Surrogate-model predictions for possibly hypothetical materials (not first-principles results)

ML-DFT (r2SCAN) gives ScPt on InAs(001) an interface energy of 0.29 J m-2.
ML-DFT (r2SCAN) gives cadmium sulfide (000-1) covered by YIn an interface energy of -2.14 J m-2.
ML-DFT (r2SCAN) predicts that 6H-SiC(000-1) covered by HfPd3 has an interface energy of 1.65 J m-2.
ML-DFT (r2SCAN) gives silicon(001) covered by ScAg4 an interface energy of 0.53 J m-2.
ML-DFT (r2SCAN) gives InGaAs2(110) covered by ScNi2 an interface energy of 0.16 J m-2.
ML-DFT (r2SCAN) predicts that silicon(110) covered by Ti2Ga has an interface energy of 0.24 J m-2.
ML-DFT (r2SCAN) gives TiC on InP(110) an interface energy of 0.64 J m-2.
ML-DFT (r2SCAN) gives Y2Au on c-BN(110) an interface energy of 2.25 J m-2.
ML-DFT (r2SCAN) predicts that boron arsenide (110) covered by Zr2Ga has an interface energy of 0.02 J m-2.
ML-DFT (r2SCAN) gives In2AsP(001) covered by dimolybdenum carbide an interface energy of 1.30 J m-2.
ML-DFT (r2SCAN) predicts that Cd2SeTe(110) covered by ditungsten boride has an interface energy of 2.10 J m-2.
ML-DFT (r2SCAN) predicts that V3Ge on In2AsP(001) has an interface energy of 0.44 J m-2.
ML-DFT (r2SCAN) gives cadmium sulfide (0001) covered by Ni2Ga3 an interface energy of 0.89 J m-2.
ML-DFT (r2SCAN) gives cadmium telluride (110) covered by VAu2 an interface energy of 0.69 J m-2.
ML-DFT (r2SCAN) gives InGaP2(110) covered by Ti3Cu4 an interface energy of -0.66 J m-2.
ML-DFT (r2SCAN) gives Fe2P on GaSb(110) an interface energy of 1.92 J m-2.
ML-DFT (r2SCAN) gives zinc oxide (0001) covered by BeAu an interface energy of -2.75 J m-2.
ML-DFT (r2SCAN) predicts that cadmium selenide (10-10) covered by Pt7Cu has an interface energy of 0.89 J m-2.
ML-DFT (r2SCAN) gives 6H-SiC(000-1) covered by Ti4P3 an interface energy of 2.03 J m-2.
ML-DFT (r2SCAN) predicts that Sc5Si3 on Ga2AsSb(001) has an interface energy of -0.31 J m-2.
ML-DFT (r2SCAN) predicts that AlGaSb2(001) covered by Sc3In has an interface energy of -0.68 J m-2.
ML-DFT (r2SCAN) gives gallium phosphide (001) covered by magnesium an interface energy of -0.03 J m-2.
ML-DFT (r2SCAN) gives LaGa2 on β-Ga2O3(100) an interface energy of -0.97 J m-2.
ML-DFT (r2SCAN) predicts that aluminum nitride (10-10) covered by Ru2B3 has an interface energy of 2.22 J m-2.
ML-DFT (r2SCAN) predicts that aluminum phosphide (110) covered by BeCu has an interface energy of 1.36 J m-2.
ML-DFT (r2SCAN) gives YSb on ZnO(10-10) an interface energy of -1.89 J m-2.
ML-DFT (r2SCAN) gives silicon(110) covered by Pt3Zn an interface energy of -1.89 J m-2.
ML-DFT (r2SCAN) predicts that Gd on Cd2SeTe(110) has an interface energy of -2.85 J m-2.
ML-DFT (r2SCAN) gives Ga2AsSb(001) covered by yttrium diboride an interface energy of 0.34 J m-2.
ML-DFT (r2SCAN) predicts that α-Ga2O3(0001) covered by LaPd3 has an interface energy of -0.65 J m-2.
ML-DFT (r2SCAN) gives AlGaSb2(001) covered by HfIr3 an interface energy of 0.73 J m-2.
ML-DFT (r2SCAN) gives c-BN(001) covered by Gd3Si5 an interface energy of 3.13 J m-2.